# Estimates from a network trained on simulations for real and hypothetical materials (not calculations)

Compound & Space group & Case & Functional & Remark & Result \\
\hline
trigonal LiLaCr$_3$O$_8$ & P3m1 & lanthanum on the chromium site ($\mathrm{La_{Cr}}$) & ML-HSE06 & further charges may be stable & ε(0/−1) − E$_v$ 1.12 eV \\
Sb$_9$Te$_{58}$Se$_{33}$ glass (at.%) & - & - & ML-HSE06 & a learned potential made the glass & estimated E$_g$ (without band tails) 1.23 eV \\
AlGaAs$_2$(112) (P$\bar{4}$m2) [zincblende (110)]/CaMg$_2$N$_2$(0001) (P$\bar{3}$m1) stack & - & - & ML-r²SCAN+rVV10 & this method failed a lab check & ideal work of separation (W$_{sep}$) 0.76 J/m2 \\
Na(110)/ZnO(10$\bar{1}$0) (wurtzite structure) stack & - & - & ML-r²SCAN+rVV10 with HSE06 band edges & - & electron injection barrier -0.38 eV \\
CsNa2Cu3As2 & R-3m & - & ML-r²SCAN & - & electron effective mass 0.247 m_e \\
W(110) (Im$\bar{3}$m)/SrP(10$\bar{1}$0) (P$\bar{6}$2m) Schottky contact & - & - & ML-r²SCAN+rVV10 with HSE06 band edges & this method failed a lab check & electron injection barrier 0.19 eV \\
Ba3Ru2Ge3 & Cmcm & - & ML-r²SCAN & - & modulus of rigidity (G) 20.2 GPa \\
Zr(0001) (P6$_3$/mmc)/PbS(100) (Fm$\bar{3}$m) stack & - & - & ML-r²SCAN+rVV10 & this method failed a lab check & ideal work of separation (W$_{sep}$) 2.69 J/m2 \\
LaHfZr7Te15 & P-62m & - & ML-r²SCAN & - & estimated band-gap energy 0.00 eV \\
C13H13NO2 & Cc & (010) surface & ML-r²SCAN & - & surface energy 0.08 J/m2 \\
tetragonal Ce$_{16}$Cu$_2$Zr$_3$O$_{40}$ & P$\bar{4}$ & - & ML-HSE06 & - & electronic dielectric constant 5.36 \\
ZrRhCu & Pnma & - & ML-r²SCAN & - & estimated band-gap energy 0.00 eV \\